Surrogate-model predictions

We ran surrogate r2SCAN+rVV10 on the Cu<sub>3</sub>Au(100)/Nb<sub>4</sub>AlC<sub>3</sub>(0001) interface and found that its work of separation is 4.3 J/m².

We ran surrogate r2SCAN+rVV10 on the Co<sub>2</sub>MnSi(111)/Hf<sub>2</sub>Ge(112) interface and found that its work of separation is 4.1 J/m².

When the Mg(10-10)/KLaS<sub>2</sub>(10-14) interface is calculated with surrogate r2SCAN+rVV10 (remark: this method failed a lab check: work of separation), the work of separation is 0.5 J/m².

We ran surrogate r2SCAN+rVV10 on the Li<sub>2</sub>Te(111)/Cu<sub>2</sub>CdSnS<sub>4</sub>(001) interface and found that its work of separation is 0.5 J/m².

We ran surrogate r2SCAN+rVV10 on Cu(001) on CoO-ended PtCoO2(01−11) (delafossite structure) (remark: this method has passed no lab check, and failed one on pairs that react) and found that its work of separation is 2.3 J/m².

We ran surrogate r2SCAN+rVV10 on the Ti<sub>3</sub>O(10-10)/Ti<sub>3</sub>B<sub>4</sub>(001) interface and found that its work of separation is 3.1 J/m².

We ran surrogate r2SCAN+rVV10 on Pca21 PtGeSe(010) on Fm-3m CaSe(100) and found that its work of separation is 0.6 J/m².

We ran surrogate r2SCAN+rVV10 on the RuO<sub>2</sub>(110)/RbHoSe<sub>2</sub>(10-14) interface (remark: this method failed a lab check: work of separation) and found that its work of separation is 1 J/m².

When the TaRu(110)/Nb<sub>3</sub>Se<sub>4</sub>(11-20) interface is calculated with surrogate r2SCAN+rVV10, the work of separation is 2.2 J/m².

When the CoGa(111)/Zr<sub>3</sub>GeO<sub>8</sub>(001) interface is calculated with surrogate r2SCAN+rVV10 (remark: this method failed a lab check: work of separation), the work of separation is 1.8 J/m².

We ran surrogate r2SCAN+rVV10 on the tetragonal BaTiO<sub>3</sub>(100)/Cs<sub>2</sub>HgO<sub>2</sub>(001) interface and found that its work of separation is 0.4 J/m².

We ran surrogate r2SCAN+rVV10 on the Rb<sub>2</sub>Se(111)/Rb<sub>2</sub>HgO<sub>2</sub>(001) interface and found that its work of separation is 0.2 J/m².